Estimates, from a fitted model

# ML-estimated band gap [eV]; ML-estimated formation enthalpy [eV atom⁻¹]; ML-estimated polycrystalline bulk modulus [GPa]; ML-estimated optical dielectric constant
Ag2EuSnS4 (silver europium tin sulfide) is 1.87 -0.9 42.2 6.6
Sb1.99Al0.01Te3 is 0.28 -0.13 35.2 50
CdGa2SiS6 is 3.42 -0.9 45.2 5.3
NbBi0.9Ta0.1O4 (niobium bismuth tantalum oxide) is 3.15 -2.3 100 5.8
Cu2CdGeS3.75Se0.25 is 1.93 -0.51 76 6.9
RuSeO is 1.18 -0.9 201 12
SiS1.2Te0.8 is 2.51 -0.56 16.5 5.4
Cd0.99Ni0.01S (cadmium nickel sulfide) (P6_3mc) is 2.46 -0.77 61 5.2
Na2Cd2Se3 is 2.12 -0.9 30.9 5.4
Ba3Dy2P4Se16 is 2.18 -1.2 29.3 5.9
NaTaS3 (sodium tantalum sulfide) is 1.33 -1.2 43.3 8.0
Al0.15V0.85MoO5 is 1.60 -2.2 33.7 4.2
Cs2LiY0.85Lu0.15Cl6 is 7.52 -2.5 22.3 2.8
Li3SbSe3.2O0.8 is 1.89 -1.1 29.8 5.1
CsMn0.85Mg0.15As is 0.89 -0.61 23.1 7.6
GeBi4Se7 is 0.42 -0.32 45.4 23
InP0.99Sb0.01 is 1.33 -0.35 69 10
LiZnErTe3 (lithium zinc erbium telluride) is 1.48 -1.1 32.7 7.7
Zr2Ru2O7 is 0.85 -2.5 227 7.3
Ag0.1Cu0.9FeS2 (silver copper iron sulfide) is 0.50 -0.49 72 13
NaNbTeO6 is 3.27 -2.0 80 3.9
Ga0.2Al0.8Sb (gallium aluminum antimonide) is 1.42 -0.26 57 11
Sr3Sc2Cu2S2O4.4Se0.6 is 2.92 -2.6 93 5.2
CrTa2NSe5 is 0.43 -0.8 69 14